ML-r2SCAN gives Eu$_5$Zr$_2$Ti$_3$Cr$_{15}$As$_{25}$ in Cmmm, No. 65 a formation energy per atom of -0.73 eV per atom.
ML-r2SCAN gives Ba$_2$Ir$_2$Cu in Immm, No. 71 a plasma frequency of 3.78 eV.
ML-r2SCAN predicts that amorphous Hf78Zr14Al8 oxynitride with 50% N (remark: a learned potential made the glass) has a static relative permittivity of 24.7.
ML-r2SCAN+rVV10 with HSE06 band edges predicts that an Im-3m W(110)/P4mm GeHfO$_3$(210) Schottky contact (remark: this method failed a lab check) has a Schottky barrier height for electrons of 1.32 eV.
ML-r2SCAN+rVV10 gives ML antimonene in contact with TiSe$_2$ an unrelaxed separation energy per unit area of 0.26 J m⁻².
ML-r2SCAN+rVV10 with HSE06 band edges predicts that SnO$_2$(110) (rutile structure) covered by RuAl(110) has a Schottky barrier height for electrons of -0.24 eV.
ML-r2SCAN gives ZrTaSi$_2$As$_2$ in P4mm, No. 99 a bulk modulus B of 147 GPa.
ML-RPBE gives the (001) surface of LaCoSb2 in P4/nmm a RPBE ΔE$_{ads}$(*C) of 3.38 eV.
ML-r2SCAN on a learned potential's paths gives O vacancy diffusion in Au$_4$MoO$_4$ in P2/c, No. 13 (path: the easiest) a diffusion energy barrier of 1.38 eV.
ML-r2SCAN gives La2HfCo in I-4m2 a predicted energy gap of 0.00 eV.
ML-HSE06 + spin-orbit coupling predicts that the Hg$_{0.0625}$Zn$_{0.9375}$S$_{0.6875}$Te$_{0.3125}$/AlSb interface grown on InP(001) (remark: this method failed a lab check) has a CBM of AlSb relative to Hg$_{0.0625}$Zn$_{0.9375}$S$_{0.6875}$Te$_{0.3125}$ of 0.45 eV.
ML-r2SCAN+rVV10 with HSE06 band edges predicts that Au(001) on SrMoO4(001) (scheelite structure) has a Schottky barrier height for electrons of 1.52 eV.
ML-r2SCAN+rVV10 gives GeHgAsI in R3m an electron effective mass m* of 0.203 m0.
ML-r2SCAN gives LiBe$_2$AlS$_4$ in Pc, No. 7 a predicted energy gap of 4.31 eV.
ML-HSE06 gives B vacancy in C14H12B2O4 in P21/c (remark: further charges may be stable) a transition level ε(+1/0) measured from the VBM of 1.00 eV.
ML-r2SCAN+rVV10 gives OAs2P2 in P41212 (temperature: 300) a direction-averaged phonon thermal conductivity of the isotopically pure crystal at 300 K from the Boltzmann transport equation with r2SCAN of 4.5 W m⁻¹ K⁻¹.
ML-r2SCAN+rVV10 gives OS$_7$ in P-1, No. 2 a predicted energy gap of 2.07 eV.
ML-r2SCAN+rVV10 predicts that a neutral Ag vacancy (VAg) in AgInS$_2$ (silver indium sulfide) in Fd-3m, No. 227 (in the silver-rich limit) has an E$_f$ of 0.57 eV.
ML-r2SCAN gives Mo$_3$N$_2$ in P6$_3$/mmc, No. 194 a rigidity modulus of 163 GPa.
ML-r2SCAN+rVV10 gives amorphous Cu70Sr20Si10 oxynitride with 42% N (remark: a learned potential made the glass) a modulus of elasticity of 70 GPa.
ML-HSE06 predicts that LuHfO$_3$F in Fd-3m, No. 227 has a predicted energy gap of 5.60 eV.
ML-PBEsol predicts that Sr$_7$In$_3$N$_2$(0 2 1) in Cmmm, No. 65 has a work function φ of 2.71 eV.
ML-r2SCAN on a learned potential's paths predicts that migration of the N interstitial in Hf$_2$ZrTiN$_3$ in C2, No. 5 (path: the easiest) has a diffusion energy barrier of 1.73 eV.
ML-HSE06 gives a H vacancy (VH) in SrHN$_3$O$_9$ in P2$_1$/c, No. 14 (remark: further charges may be stable) a transition level ε(0/−1) measured from the VBM of 2.25 eV.
ML-r2SCAN predicts that OsTa/amorphous SiO$_2$ (remark: a learned potential made the glass; this method failed a lab check) has an effective work function of the metal on the dielectric of 4.11 eV.
ML-r2SCAN predicts that Cu4AlBi in F-43m has a predicted energy gap of 0.00 eV.
ML-HSE06 predicts that substitutional N on the Te site (NTe) in ordered Mg$_{0.5}$Zn$_{0.5}$Te in P-4m2, No. 115 (remark: further charges may be stable) has a transition level ε(0/−1) measured from the VBM of 0.16 eV.
ML-r2SCAN predicts that Pd$_{24}$Al$_7$Sb in Pm-3m, No. 221 has a rigidity modulus of 52 GPa.
ML-r2SCAN with HSE06 band edges predicts that a film of HfZn$_2$ on O-terminated diamond(111) (remark: this method failed a lab check) has a Schottky barrier height for electrons of 3.53 eV.
ML-r2SCAN+rVV10 with HSE06 band edges gives Ga$_2$O$_3$(100) (β-gallia structure) covered by Pt$_3$Sn(111) a Schottky barrier height for electrons of 1.05 eV.
ML-r2SCAN+rVV10 predicts that the (0 1 0) surface plane of AlTe (aluminum monotelluride) in P2$_1$/c, No. 14 has a surface energy per unit area of 0.31 J m⁻².
ML-RPBE predicts that the (010) surface of Mg4Be4ZnCdTe10 in P212121 has a RPBE ΔE$_{ads}$(*C) of 4.50 eV.